Machine-learning estimates, not calculations

Crystal & Space group & Case & Method & Remark & Result \\
\hline
4H-SiC & P63mc & In on Si's site next to Mg on Si's site & ML-estimated HSE06 & shallow levels aren't counted & ε(0/-1) referenced to the valence band edge 0.62 eV \\
zinc-blende ZnSe & - & interstitial Li next to interstitial Mn & ML-HSE06 & shallow levels aren't counted & transition level above valence band (+2/+1) 1.52 eV \\